Surrogate-model predictions

AlF$_3$(01−12) (rhombohedral trifluoride structure) covered by Mg(0001) by estimated r2SCAN+rVV10 (remark: this method failed a lab check: a work of adhesion's change between two substrates) => ideal work of separation 0.49 J/m2
P42/mnm CrO2(101) on P21/m TaSe3(001) by estimated r2SCAN+rVV10 => ideal work of separation 0.68 J/m2
Pm-3m MgPd(110)/Fm-3m YN(100) interface by estimated r2SCAN+rVV10 (remark: this method failed a lab check: work of separation) => ideal work of separation 1.15 J/m2
Pbcn W$_2$C(010)/Pbcn Mo$_2$C(010) interface by estimated r2SCAN+rVV10 => ideal work of separation 7.56 J/m2